## AlCuBaSi₂S₇ (space group No. 144), (011̄3) surface plane
ML-r2SCAN meta-GGA results
surface energy σ: 0.46 J/m2

## Cs₃CO₃Cl (space group No. 62), C vacancy defect
ML-r²SCAN with HSE06 band edges results
remark: further charges may be stable
(+/0) CTL above the VBM: 1.55 eV

## Zn(0001)/Ta₂O₅(100) interface
ML-r²SCAN+rVV10 with HSE06 band edges results
ΦBn: 0.41 eV

## Bi₂Te₃ monolayer in contact with Zr(101̄0)
ML-r²SCAN+rVV10 results
energy per unit area to separate the interface into unrelaxed slabs: 4.31 J/m2

## Ibam SiS2(010) on F-43m ZnTe(110)
ML-r²SCAN+rVV10 with HSE06 band edges results
ΔEv (SiS₂ relative to ZnTe): -1.59 eV

## intermetallic La₂Y (space group No. 187)
ML-r2SCAN meta-GGA results
E_form: 0.02 eV atom⁻¹

## intermetallic Mg₂Ir₂Ga (space group No. 41)
ML-r2SCAN meta-GGA results
shear elastic modulus: 57 GPa

## LaGaO₃/SrₓPb₁₋ₓTiO₃ (x = 0.5) heterojunction on Ba₀.₅Ca₀.₅TiO₃(001)
an ML model of a dielectric-dependent hybrid+SOC results
remark: this method failed a lab check
ΔEc (Sr₀.₅Pb₀.₅TiO₃ relative to LaGaO₃): -2.04 eV

## yttrium tin telluride (Y₂SnTe₄) (space group No. 166)
ML-r²SCAN+rVV10 results
remark: without LO-TO splitting
maximum zone-center phonon frequency (no LO-TO splitting): 176 cm^-1

## interface between ZrAl₃ and diamond(111)
ML-r2SCAN meta-GGA results
specific interface energy γi: 3.10 J/m2

## cadmium manganese oxide (CdMnO₃) (space group No. 62)
ML-r2SCAN meta-GGA results
estimated E_gap: 1.28 eV

## CaPo (space group No. 225)
ML-r²SCAN and r²SCAN+rVV10 results
static relative permittivity: 12.5

## amorphous Si91Mg9 oxynitride with 32% N
ML-r2SCAN meta-GGA results
remark: a learned potential made the glass
per-atom formation energy: -2.22 eV atom⁻¹

## LiNb₆In₂B₃Bi₂ (space group No. 164)
ML-r2SCAN meta-GGA results
E_form: -0.41 eV atom⁻¹

## ZrTiS₄ (2L)
ML-r²SCAN+rVV10 results
remark: this method failed a lab check
ideal work of separation: 0.296 J/m2

## rubidium lead bromide (Rb₄PbBr₆) (space group No. 167)
ML-r²SCAN+rVV10 results
electron band mass: 1.56 m₀

## Sr9PuWO14 (space group P1)
ML-r2SCAN meta-GGA results
direction-averaged phonon thermal conductivity of the isotopically pure crystal at 300 K from the Boltzmann transport equation with r2SCAN: 2.87 W/(m K)

## amorphous Si70Hf22W8 oxynitride with 44% N
ML-r²SCAN with HSE06's shift results
remark: a learned potential made the glass; this method failed a lab check
estimated Tauc-plot optical bandgap: 3.86 eV

## MgCu₂SiSe₃S (space group No. 8), substitutional N on the Se site, in the growth environment that most promotes this defect
ML-r²SCAN with HSE06 band edges results
remark: further charges may be stable
defect formation energy E^f for a mid-gap Fermi level: 2.10 eV

## YSe(100) (Fm3̄m) contact on Zn₂SnO₄(010) (Imma) [spinel (110)]
ML-r²SCAN+rVV10 with HSE06 band edges results
remark: this method failed a lab check
ΦBn: -0.18 eV

## Sc5Si3 on 3C-SiC(110)
ML-r2SCAN meta-GGA results
specific interface energy γi: 1.81 J/m2

## intermetallic LaMn₄Zn₁₂Rh₉ (space group No. 149), (0001) surface plane
ML-r2SCAN meta-GGA results
vacuum work function: 3.89 eV

## Pt2CuAg (space group R3m)
ML-r2SCAN meta-GGA results
E_form: -0.09 eV atom⁻¹

## SnMg₂SiAs₄ (space group No. 82), As vacancy defect, in the growth environment that most promotes this defect
ML-r²SCAN with HSE06 band edges results
remark: further charges may be stable
defect formation energy E^f for a mid-gap Fermi level: 2.32 eV

## amorphous Ge56Ga13As12Se19
ML-r2SCAN meta-GGA results
remark: a learned potential made the glass
static dielectric constant: 20.4

## Na₆P₄O₁₀·4H₂O (space group No. 2)
ML-r2SCAN meta-GGA results
effective mass of holes: 12.3 m₀

## ordered ZrIn₀.₅Al₁.₅ (space group No. 166), (022̄1) surface plane
ML-r2SCAN meta-GGA results
surface energy σ: 1.56 J/m2

## 46SiO₂·32ZrO₂·12GeO₂·10WO₃ glass
ML-r²SCAN+rVV10 results
remark: a learned potential made the glass
Young modulus: 65 GPa

## largely disordered VZr/a-Al₂O₃
ML-r2SCAN meta-GGA results
remark: a learned potential made the glass
work per unit area to separate the interface without relaxation: 4.06 J/m2

## sanbornite (BaSi₂O₅), substitutional Zr on the Ba site, in the growth environment that most promotes this defect
ML-r²SCAN with HSE06 band edges results
remark: further charges may be stable
defect formation energy E^f for a mid-gap Fermi level: 0.83 eV

## interface between RuB₂ and AlSb(001)
ML-r²SCAN with HSE06 band edges results
remark: this method failed a lab check
ΦBn: 0.89 eV

## Ca2Pt3O8 (space group R-3m), La on Ca's site
ML-r²SCAN with HSE06 band edges results
remark: further charges may be stable
(+/0) CTL above the VBM: 1.99 eV